ML-DFT-r2SCAN gives monoclinic VNiRhO5 (No. 14) a reflectance below the gap of 0.21.
ML-DFT-HSE06 gives FrTl3Sb2O7 (P21) a reflectance below the gap of 0.10.
ML-DFT-r2SCAN predicts that orthorhombic In2BeO4 (No. 74) has a reflectance below the gap of 0.11.
ML-DFT-HSE06 predicts that orthorhombic Y2Li3CsS5 (No. 63) has a reflectance below the gap of 0.13.